Learned estimates of DFT results

TaSn2 on ZnSe(110) / ML-r²SCAN / interface energy: 0.82 J/m²
Gd3Si5 on ZnO(0001) / ML-r²SCAN / interface energy: -3.55 J/m²
AlGaN2(000-1) with an IrSn2 overlayer / ML-r²SCAN / interface energy: 2.19 J/m²
AlGaN2(0001) with a SrSi overlayer / ML-r²SCAN / interface energy: 1.01 J/m²
ScIn3 on Cd2SeTe(110) / ML-r²SCAN / interface energy: -0.04 J/m²
F-terminated diamond(111) with a ScSi overlayer / ML-r²SCAN / interface energy: -5.07 J/m²
YB2 on diamond(111) / ML-r²SCAN / interface energy: 3.01 J/m²
ReO3 on Si(001) / ML-r²SCAN / interface energy: -2.98 J/m²
GaN(000-1) with a LaSi overlayer / ML-r²SCAN / interface energy: 0.44 J/m²
Ca on GaN(000-1) / ML-r²SCAN / interface energy: -0.24 J/m²
c-BN(001) with a PtZn overlayer / ML-r²SCAN / interface energy: 4.80 J/m²
6H-SiC(000-1) with a PdGa overlayer / ML-r²SCAN / interface energy: 1.78 J/m²
GaAs(110) with a Ta2Co overlayer / ML-r²SCAN / interface energy: 0.92 J/m²
AlN(10-10) with an YPt2 overlayer / ML-r²SCAN / interface energy: 1.58 J/m²
AuIn2 on CdZnTe2(001) / ML-r²SCAN / interface energy: 0.49 J/m²
Si(100) with an YNi overlayer, with segregated Te / ML-r²SCAN / interface energy: -0.79 J/m²
InAs(110) with a ZrIr3 overlayer / ML-r²SCAN / interface energy: 0.82 J/m²
Ge(110) with a CoSn2 overlayer / ML-r²SCAN / interface energy: 0.66 J/m²
ZrH on Si(001), with segregated Er / ML-r²SCAN / interface energy: -0.40 J/m²
ZrW2 on BeTe(110) / ML-r²SCAN / interface energy: 0.79 J/m²
Si(100) with a TaPd3 overlayer, with segregated Ge / ML-r²SCAN / interface energy: 0.27 J/m²
AuCu on diamond(001) / ML-r²SCAN / interface energy: 4.56 J/m²
SiGe(100) with an YNi overlayer / ML-r²SCAN / interface energy: -1.05 J/m²
Ta2Se on ZnTe(001) / ML-r²SCAN / interface energy: 0.18 J/m²
ZnTe(110) with a PdPb2 overlayer / ML-r²SCAN / interface energy: 0.47 J/m²
N-terminated diamond(100) with a Hf2Ga overlayer / ML-r²SCAN / interface energy: 1.31 J/m²
BAs(110) with a ZrB12 overlayer / ML-r²SCAN / interface energy: 1.78 J/m²
InAs(110) with a NbNi3 overlayer / ML-r²SCAN / interface energy: 0.92 J/m²
In2AsP(110) with a TaPt3 overlayer / ML-r²SCAN / interface energy: 0.85 J/m²
6H-SiC(000-1) with a CaSi overlayer / ML-r²SCAN / interface energy: 1.84 J/m²
O-terminated diamond(110) with a CuAl overlayer / ML-r²SCAN / interface energy: -2.93 J/m²
diamond(110) with a Sn overlayer / ML-r²SCAN / interface energy: 3.94 J/m²